Neural-network predictions for real and hypothetical materials (not first-principles results)

Calculations on S vacancy in BaPb5S6 (C2/m) (in the growth that favours it most) with ML-r²SCAN+rVV10 with HSE06 band edges (remark: further charges may be stable) yield an energy of defect formation with the Fermi level at the gap centre of 0.6 eV.

With ML-r²SCAN with HSE06 band edges, we obtain for C-site Fe in Mg2C3 (magnesium carbide) (No. 12) (in the growth regime where the defect forms most readily) (remark: further charges may be stable) an energy of defect formation with the Fermi level at the gap centre of 3.2 eV.

Calculations on S-site Sb in CsScCdS3 (cesium scandium cadmium sulfide) (No. 63) with an ML model of the study of a defect (r²SCAN+rVV10, against HSE06's band edges) (remark: further charges may be stable) yield a defect formation enthalpy at mid-gap E_F under the growth conditions most favourable to the defect of 1.5 eV.

With ML-r²SCAN with HSE06 band edges, we obtain for the Hf self-interstitial in HfSi3Sn2O10 (No. 150) (in the growth regime where the defect forms most readily) (remark: further charges may be stable) an energy of defect formation with the Fermi level at the gap centre of 5.0 eV.

With an ML model of the study of a defect (r²SCAN, against HSE06's band edges, with one trapped carrier's self-interaction removed), we obtain for Mg at an interstitial site in Lu2Hf2O7 (lutetium hafnium oxide) (No. 12) (remark: further charges may be stable) a defect formation enthalpy at mid-gap E_F under the growth conditions most favourable to the defect of -1.3 eV.

Calculations on Sr on Cu's site in SrCuScS3 (Cmcm) (in the growth that favours it most) with ML-r²SCAN with HSE06 band edges (remark: further charges may be stable) yield an energy of defect formation with the Fermi level at the gap centre of 4.2 eV.

Calculations on P-site Ge in InP (indium phosphide) (No. 216) (in the growth regime where the defect forms most readily) with ML-r²SCAN+rVV10 with HSE06 band edges (remark: further charges may be stable) yield an energy of defect formation with the Fermi level at the gap centre of 0.8 eV.

With ML-r²SCAN with HSE06 band edges, we obtain for Ti-site N in Ti3Ru3OsSb2 (titanium ruthenium osmium antimonide) (No. 160) (in the growth regime where the defect forms most readily) (remark: further charges may be stable) an energy of defect formation with the Fermi level at the gap centre of 4.9 eV.

Calculations on Ni-site Ga in Pa2Ni3S8 (protactinium nickel sulfide) (No. 55) (in the growth regime where the defect forms most readily) with ML-r²SCAN with HSE06 band edges (remark: further charges may be stable) yield an energy of defect formation with the Fermi level at the gap centre of 0.4 eV.

With an ML model of the study of a defect (r²SCAN, against HSE06's band edges), we obtain for As-site Si in MgZnAl4As4Te2 (No. 26) (remark: further charges may be stable) a defect formation enthalpy at mid-gap E_F under the growth conditions most favourable to the defect of 0.6 eV.

With an ML model of the study of a defect (r²SCAN, against HSE06's band edges), we obtain for a Ti vacancy in TiTeSe4 (No. 12) (remark: further charges may be stable) a defect formation enthalpy at mid-gap E_F under the growth conditions most favourable to the defect of 0.8 eV.

With ML-r²SCAN with HSE06 band edges, we obtain for interstitial H in Ba2MgUS6 (P21/c) (in the growth that favours it most) (remark: further charges may be stable) an energy of defect formation with the Fermi level at the gap centre of 0.8 eV.

Calculations on H at an interstitial site in Nb2Pd3Se8 (niobium palladium selenide) (No. 55) (in the growth regime where the defect forms most readily) with ML-r²SCAN with HSE06 band edges (remark: further charges may be stable) yield an energy of defect formation with the Fermi level at the gap centre of 1.1 eV.

Calculations on In-site Cd in InAl2P3 (indium aluminum phosphide) (No. 9) (in the growth regime where the defect forms most readily) with ML-r²SCAN with HSE06 band edges (remark: further charges may be stable) yield an energy of defect formation with the Fermi level at the gap centre of 0.4 eV.

With ML-r²SCAN with HSE06 band edges, we obtain for Bi vacancy in Bi3In5S12 (C2/m) (in the growth that favours it most) (remark: further charges may be stable) an energy of defect formation with the Fermi level at the gap centre of 0.9 eV.

Calculations on Cl on S's site in Cu2ZnSiTe3S (Cm) (in the growth that favours it most) with ML-r²SCAN with HSE06 band edges (remark: further charges may be stable) yield an energy of defect formation with the Fermi level at the gap centre of 1.3 eV.

Calculations on a Ti vacancy in double perovskite La2MgTiO6 (in the growth regime where the defect forms most readily) with ML-r²SCAN with HSE06 band edges (remark: further charges may be stable) yield an energy of defect formation with the Fermi level at the gap centre of 2.6 eV.

With ML-r²SCAN with HSE06 band edges, we obtain for a Rb vacancy in RbBa4Sb3O (No. 140) (in the growth regime where the defect forms most readily) (remark: further charges may be stable) an energy of defect formation with the Fermi level at the gap centre of 0.1 eV.

Calculations on As vacancy in Be2Sn2As3P (C2) (in the growth that favours it most) with ML-r²SCAN+rVV10 with HSE06 band edges (remark: further charges may be stable) yield an energy of defect formation with the Fermi level at the gap centre of 1.6 eV.

Calculations on K on the U site in K3UNb2O9 (potassium uranium niobium oxide) (No. 164) (in the growth regime where the defect forms most readily) with ML-r²SCAN with HSE06 band edges (remark: further charges may be stable) yield an energy of defect formation with the Fermi level at the gap centre of 3.6 eV.

Calculations on Te on the Ge site in LiBeAgGeTe2Se2 (No. 2) (in the growth regime where the defect forms most readily) with ML-r²SCAN with HSE06 band edges (remark: further charges may be stable) yield an energy of defect formation with the Fermi level at the gap centre of 1.7 eV.

Calculations on a Bi vacancy in BiTaO4 (bismuth tantalum oxide) (No. 13) (in the growth regime where the defect forms most readily) with ML-r²SCAN with HSE06 band edges (remark: further charges may be stable) yield an energy of defect formation with the Fermi level at the gap centre of 0.8 eV.

With an ML model of the study of a defect (r²SCAN+rVV10, against HSE06's band edges), we obtain for P on O's site in MgSb2O6 (P321) (remark: further charges may be stable) a defect formation enthalpy at mid-gap E_F under the growth conditions most favourable to the defect of 4.5 eV.

With ML-r²SCAN with HSE06 band edges, we obtain for Cl on O's site in SnO2 (I41/amd) (in the growth that favours it most) (remark: further charges may be stable) an energy of defect formation with the Fermi level at the gap centre of 0.5 eV.

With ML-r²SCAN with HSE06 band edges, we obtain for P-site Pd in MnP4 (manganese phosphide) (No. 2) (in the growth regime where the defect forms most readily) (remark: further charges may be stable) an energy of defect formation with the Fermi level at the gap centre of 2.3 eV.

With ML-r²SCAN with HSE06 band edges, we obtain for Ti-site Cr in Li2Ti6O13 (lithium titanium oxide) (No. 12) (in the growth regime where the defect forms most readily) (remark: further charges may be stable) an energy of defect formation with the Fermi level at the gap centre of 0.5 eV.

With ML-r²SCAN with HSE06 band edges, we obtain for a Zn vacancy in kesterite Ag2ZnSnS4 (in the growth regime where the defect forms most readily) (remark: further charges may be stable) an energy of defect formation with the Fermi level at the gap centre of 1.3 eV.

With ML-r²SCAN with HSE06 band edges, we obtain for As on the Si site in BeSiAsP (No. 9) (in the growth regime where the defect forms most readily) (remark: further charges may be stable) an energy of defect formation with the Fermi level at the gap centre of 0.9 eV.

With ML-r²SCAN+rVV10 with HSE06 band edges, we obtain for La-site Zr in LaSc3Se6 (lanthanum scandium selenide) (No. 11) (in the growth regime where the defect forms most readily) (remark: further charges may be stable) an energy of defect formation with the Fermi level at the gap centre of 0.4 eV.

With ML-r²SCAN with HSE06 band edges, we obtain for Ni on Sr's site in Sr4Hf3SnO12 (P-1) (in the growth that favours it most) (remark: further charges may be stable) an energy of defect formation with the Fermi level at the gap centre of 1.5 eV.

Calculations on the S self-interstitial in MgZn3S4 (magnesium zinc sulfide) (No. 4) (in the growth regime where the defect forms most readily) with ML-r²SCAN with HSE06 band edges (remark: further charges may be stable) yield an energy of defect formation with the Fermi level at the gap centre of 1.8 eV.

Calculations on the Al self-interstitial in La3Mg2Sc3Al2O14 (No. 146) (in the growth regime where the defect forms most readily) with ML-r²SCAN with HSE06 band edges (remark: further charges may be stable) yield an energy of defect formation with the Fermi level at the gap centre of -0.3 eV.